Estimates, from a fitted model

For each compound: ML-estimated energy of formation [eV/atom]; ML-estimated Debye temperature [K]; ML-estimated thermal conductivity [W/(m K)]; ML-estimated bulk modulus B [GPa]
P4/nmm LiAgTe, -0.62 190 0.88 39.9
Al0.05Ga0.95As (aluminum gallium arsenide), -0.42 343 16.4 74
Tb2NdO2 (terbium neodymium oxide), -2.5 272 10.5 79
Gd2W2O7, -2.9 408 4.16 164
hexagonal Gd4Pb intermetallic (P6_3/mmc), -0.44 171 5.3 45.3
Pr2Pt2O7 (praseodymium platinum oxide), -2.2 412 4.98 194
PdPb2S4, -0.39 173 1.24 32.1
CuRe3O10 (copper rhenium oxide), -1.5 268 2.53 51
K5TaO5 (potassium tantalum oxide), -2.2 274 1.49 43.1
LiAl4H13 (lithium aluminum hydride), -0.09 658 6.9 33.6
Li3Fe2Sb3, -0.35 263 4.21 46.4
rhombohedral Al7O10 (aluminum oxide) (R32), -3.5 1034 29.2 253
Al2NiS4 (aluminum nickel sulfide), -1.1 346 4.49 52
Ag1 Er1 Te2, -1.0 178 0.92 46.3
Ba0.3Sr2.7Au2, -0.61 145 4.89 31.3
Be2Ti3 intermetallic, -0.13 542 18.8 119